Estimates, from a fitted model

ML-estimated compression modulus [GPa]:
Pr0.0784Lu0.7056Sc0.196VBi0.02O4 (No. 141): 140
Sn3Sb4: 41
VCd2HO5 (No. 62): 77
Ba0.92Ni4Te8.75Sn3.25: 49
Co85Ge15: 180
AlAg3 (No. 221): 100
praseodymium orthoniobate (PrNbO4): 130
BaFe4P12: 140
TiPIr: 230
BaSn(SbO4)2: 70
Zr5AgS12: 64
Na0.04K0.76Fe1.6Te2: 20
YS3: 54
Mg8S4O: 70
scandium dioxide (ScO2): 200
As2Co17: 170
Cl2NiO8: 31
europous sulfate (EuSO4): 76
K3H5Pt: 20
Zn3Te2Au: 47
Dy2S3O12: 51
Mg0.5Ca0.5Cl2: 26
Ca3Ti2B6O16: 110
Ca2Fe2MoRuO10: 100
B0.67C0.8N0.2: 270
Ir5O4: 290
CaEuO3: 120
La6Gd3Co5Ag12: 69
Na2Li5Ge4: 32
Y2Sn: 63
RbSrF3: 43
Ba3Al2TeO9: 130